amorphous Ta0.55Si0.26Sc0.19O1.182N0.665 by ML-r2SCAN (remark: a learned potential made the glass) -> formation energy -2.30 eV/atom
amorphous (MgO)0.679(Al2O3)0.258(SiO2)0.063 by ML-r2SCAN (remark: a learned potential made the glass) -> formation energy -2.95 eV/atom
amorphous Ga24Ge25S51 by ML-r2SCAN+D3 (remark: a learned potential made the glass) -> formation energy -0.41 eV/atom
amorphous Si15As49Te24S12 by ML-r2SCAN+D3 (remark: a learned potential made the glass) -> formation energy 0.00 eV/atom
amorphous (Ta2O5)0.439(Y2O3)0.316(SiO2)0.246 by ML-r2SCAN (remark: a learned potential made the glass) -> formation energy -3.23 eV/atom
amorphous Ge20Si39Te41 by ML-r2SCAN+D3 (remark: a learned potential made the glass) -> formation energy 0.05 eV/atom
amorphous Si0.87Y0.13O1.659N0.184 by ML-r2SCAN (remark: a learned potential made the glass) -> formation energy -2.78 eV/atom
a-Si-Ta-Y-O (cation ratio Si:Ta:Y = 74:18:8) by ML-r2SCAN (remark: a learned potential made the glass) -> formation energy -2.98 eV/atom